Surrogate-model predictions

1. 4H-silicon carbide, complex of a S dopant on a C site and an As dopant on a Si site: ML-HSE06 (remark: shallow levels aren't counted) trap depth Ec − Et (+2/+1) 1.62 eV
2. β-Ga2O3 in C2/m, interstitial Cu next to interstitial Mn: estimated HSE06 (remark: shallow levels aren't counted) trap depth Ec − Et (+2/+1) 0.9 eV
3. monoclinic hafnium oxide in #14, complex of a W dopant on a Hf site and a C dopant on an O site: surrogate HSE06 (remark: shallow levels aren't counted) trap depth Ec − Et (+6/+4) 3.67 eV
4. GaN (gallium nitride), complex of interstitial Cu and a Sr dopant on a Ga site: ML-HSE06 (remark: shallow levels aren't counted) trap depth Ec − Et (+1/0) 2.05 eV
5. fluorite calcium fluoride, complex of a Cl dopant on a F site and an Al dopant on a Ca site: estimated HSE06 (remark: shallow levels aren't counted) trap depth Ec − Et (+1/−1) 0.89 eV
6. c-boron nitride, complex of interstitial H and a Sr dopant on a B site: estimated HSE06 (remark: shallow levels aren't counted) trap depth Ec − Et (+2/+1) 5.65 eV
7. α-quartz silica, complex of a S dopant on an O site and a Cd dopant on a Si site: ML-HSE06 (remark: shallow levels aren't counted) trap depth Ec − Et (0/−1) 4.4 eV
8. ZnO (zinc oxide), complex of interstitial vanadium and a S dopant on an O site: ML-estimated HSE06 (remark: shallow levels aren't counted) trap depth Ec − Et (+2/+1) 0.62 eV
9. monoclinic ZrO2 in P21/c, Ag on Zr's site next to Na on Zr's site: ML-HSE06 (remark: shallow levels aren't counted) trap depth Ec − Et (−5/−6) 2.51 eV
10. cubic zinc sulfide, complex of an In dopant on a Zn site and a Ge dopant on a Zn site: surrogate HSE06 (remark: shallow levels aren't counted) trap depth Ec − Et (+1/0) 0.22 eV
11. sapphire (alumina), complex of interstitial Fe and a Si dopant on an Al site: ML-HSE06 (remark: shallow levels aren't counted) trap depth Ec − Et (+3/+2) 5.4 eV
12. Si (silicon), complex of a Si self-interstitial and interstitial Ni: estimated HSE06 (remark: shallow levels aren't counted) trap depth Ec − Et (+2/0) 0.65 eV